Formula & Space group & Method & Result \\
\hline
monoclinic Hf$_{3}$V$_{2}$Zn$_{2}$B$_{2}$C$_{4}$ & No. 10 & ML-r2SCAN & free-carrier plasma frequency 2.9 eV \\
GdNiGa4 & Cmcm & ML-r2SCAN & free-carrier plasma frequency 4.3 eV \\
cubic Fr$_{2}$Hf$_{7}$SiC$_{7}$O & No. 216 & ML-r2SCAN, from the Fermi surface & average plasma frequency 2.7 eV \\
monoclinic Ca$_{3}$IrFe$_{4}$ & No. 12 & ML-r2SCAN & free-carrier plasma frequency 2.4 eV \\
Eu3IrO7 & C2221 & ML-r2SCAN & free-carrier plasma frequency 0.6 eV \\
Pd2Au13 & P-1 & ML-r2SCAN & free-carrier plasma frequency 6.9 eV \\
rhombohedral Ca$_{3}$Ni$_{8}$Ge & No. 160 & ML-r2SCAN & free-carrier plasma frequency 2.5 eV \\
tetragonal LaRuIrSi$_{2}$ & No. 119 & ML-r2SCAN & free-carrier plasma frequency 4.4 eV \\
rhombohedral ZrNiPtTl & No. 166 & ML-r2SCAN & free-carrier plasma frequency 3.8 eV \\
tetragonal HfYRu & No. 107 & ML-r2SCAN & free-carrier plasma frequency 3.7 eV \\
orthorhombic La$_{2}$GaAgIn$_{4}$ & No. 38 & ML-r2SCAN & free-carrier plasma frequency 2.7 eV \\
tetragonal SrPd$_{4}$Zn$_{9}$ & No. 140 & ML-r2SCAN & free-carrier plasma frequency 4.6 eV \\
Y2Zn4InAl3 & P-4m2 & ML-r2SCAN & free-carrier plasma frequency 4.7 eV \\
orthorhombic Au$_{5}$Ga$_{3}$ & No. 65 & ML-r2SCAN & free-carrier plasma frequency 6.8 eV \\
tetragonal La$_{6}$MgSn & No. 123 & ML-r2SCAN & free-carrier plasma frequency 3.1 eV \\
La2Pt3O5 & P4/mmm & ML-r2SCAN & free-carrier plasma frequency 3.1 eV \\
tetragonal Rh$_{15}$IrAs$_{8}$ & No. 111 & ML-r2SCAN & free-carrier plasma frequency 3.2 eV \\
ScCu6Pd6 & Immm & ML-r2SCAN & free-carrier plasma frequency 4.4 eV \\
NiRu2GaAl4 & R-3m & ML-r2SCAN & free-carrier plasma frequency 4.7 eV \\
rhombohedral Eu$_{2}$PBr & No. 166 & ML-r2SCAN+rVV10 & free-carrier plasma frequency 0.9 eV \\
rhombohedral Y$_{7}$NBr$_{12}$ & No. 148 & ML-r2SCAN+rVV10 & free-carrier plasma frequency 0.9 eV \\
orthorhombic Sr$_{2}$Ag$_{3}$Ga$_{2}$ & No. 63 & ML-r2SCAN & free-carrier plasma frequency 3.3 eV \\
monoclinic Te$_{2}$Cr$_{3}$O$_{6}$ & No. 12 & ML-r2SCAN & free-carrier plasma frequency 2.7 eV \\
tetragonal BaMgAg$_{3}$ & No. 107 & ML-r2SCAN & free-carrier plasma frequency 4.5 eV \\
hexagonal La$_{4}$ZnAlN$_{2}$ & No. 187 & ML-r2SCAN & free-carrier plasma frequency 2.8 eV \\
monoclinic SiNiAsP$_{3}$ & No. 8 & ML-r2SCAN & free-carrier plasma frequency 1.5 eV \\
cubic AcOsGe$_{3}$ & No. 223 & ML-r2SCAN & free-carrier plasma frequency 3.3 eV \\
tetragonal La$_{2}$Be$_{5}$SnB$_{2}$ & No. 127 & ML-r2SCAN & free-carrier plasma frequency 3.2 eV \\
hexagonal Al$_{3}$Ge & No. 194 & ML-r2SCAN & free-carrier plasma frequency 9.6 eV \\
orthorhombic Ga$_{6}$PtCu$_{2}$ & No. 71 & ML-r2SCAN & free-carrier plasma frequency 6.6 eV \\
Y6Zn6SiIr3Pd3 & Im-3 & ML-r2SCAN & free-carrier plasma frequency 2.8 eV \\
Nb2Co4Ga3 & C2/m & ML-r2SCAN & free-carrier plasma frequency 2.3 eV \\